Values estimated by a neural network for possibly hypothetical materials (not calculations).

We ran ML-r2SCAN+rVV10 with HSE06 band edges on copper tantalum telluride (100)/silver gallium selenide (101) and found that its valence offset (film less substrate) is 0.50 eV. When nickel titanate (10-11)/tin diselenide (0001) is calculated with ML-r2SCAN+rVV10 with HSE06 band edges, the valence offset (film less substrate) is -0.81 eV. We ran ML-r2SCAN+rVV10 with HSE06 band edges on thorium oxyselenide (001)/dysprosium oxide (110) (remark: 4f levels left out) and found that its valence offset (film less substrate) is 0.86 eV. We ran ML-r2SCAN+rVV10 with HSE06 band edges on silica(110) (I-42d)/gadolinium niobate (22-1), coincidence cell 2 (remark: 4f levels left out) and found that its valence offset (film less substrate) is -1.12 eV. When tungsten trioxide (001)/lutetium oxide (100) is calculated with ML-r2SCAN+rVV10 with HSE06 band edges, the valence offset (film less substrate) is -0.63 eV. When cubic carbon(110)/BaZrN2(001) is calculated with ML-r2SCAN+rVV10 with HSE06 band edges, the valence offset (film less substrate) is -1.56 eV. When R-3m Cs2O(10-14) on P63/mmc SrCuAs(0001) is calculated with ML-r2SCAN+rVV10 with HSE06 band edges, the valence offset (film less substrate) is -2.05 eV. When cubic cesium lead bromide (110)/tin diselenide (0001) is calculated with ML-r2SCAN+rVV10 with HSE06 band edges, the valence offset (film less substrate) is 1.18 eV. We ran ML-r2SCAN+rVV10 with HSE06 band edges on SrGd2O4(001)/hexagonal molybdenum ditelluride (0001) (remark: 4f levels left out) and found that its valence offset (film less substrate) is -1.25 eV. When potassium hexachloropalladate(IV) (110)/silicon(100) is calculated with ML-r2SCAN+rVV10 with HSE06 band edges, the valence offset (film less substrate) is -1.32 eV. We ran ML-r2SCAN+rVV10 with HSE06 band edges on I-42d CuBSe2(101) on R-3 CaPtF6(01-12) and found that its valence offset (film less substrate) is 3.31 eV. We ran ML-r2SCAN+rVV10 with HSE06 band edges on P4/nmm Bi2OS2(001) on R-3c Ga2O3(01-12), fit 2 and found that its valence offset (film less substrate) is 2.28 eV. When AgScO2(01-12)/silver gallium telluride (101) is calculated with ML-r2SCAN+rVV10 with HSE06 band edges, the valence offset (film less substrate) is -1.63 eV. We ran ML-r2SCAN+rVV10 with HSE06 band edges on HgCdTe2(100) [zincblende (110)]/lead(II) oxide (100) and found that its valence offset (film less substrate) is 0.56 eV. When P-3m1 CaI2(0001) on P63mc CdBr2(0001) [4H polytype], fit 2 is calculated with ML-r2SCAN+rVV10 with HSE06 band edges, the valence offset (film less substrate) is 1.03 eV. We ran ML-r2SCAN+rVV10 with HSE06 band edges on AlInN2(110) [wurtzite (10-10)]/CaGa2As2(10-14) and found that its valence offset (film less substrate) is -2.68 eV.